Estimates, from a fitted model

For each compound: ML-estimated direct band gap [eV]; ML-estimated heat of formation [eV/atom]; ML-estimated coefficient of thermal conductivity [W m⁻¹ K⁻¹]
Zn2GaCuTe4, 1.6, -0.47, 5.1
RbCaPSe4, 2.7, -1.13, 1.0
Mg6BN5, 3.2, -1.01, 7.6
FeO2S, 2.6, -1.28, 4.5
Al4Ga8Si2C11, 2.9, -0.01, 9
Se1.96Si0.015Te0.005W, 1.6, -0.62, 24
LaK2Ag3S4, 2.6, -1.16, 0.64
Na2Sr3Sn2S8, 3.3, -1.50, 1.1
TlGaTe4Hg2, 0.67, -0.28, 0.44
Cu2Te0.1O0.9, 1.7, -0.56, 3.1
MgB2C2, 2.8, -0.19, 33
Zn3SbN, 0.76, -0.05, 3.3
DyNiO3, 0.9, -2.53, 3.5
CsSnAsS5, 2.7, -0.62, 0.9
Ge0.98In0.02S, 1.5, -0.35, 1.8
Zr2HN3, 2.5, -1.45, 7.6
Cu3BS3, 1.9, -0.36, 1.6
Sc5S7, 2.2, -2.21, 4.0
Bi2Te2.74Se0.26, 0.13, -0.17, 1.1
Na3NiPdRu3O9, 0.66, -1.33, 3.8
TbGa3B4O12, 7.1, -2.72, 4.7
BaAs1.4P0.6O6, 6.2, -2.30, 2.2
CsAl0.9Sn0.1O2, 5.6, -2.78, 1.6
CsBaPS4, 3.9, -1.46, 0.8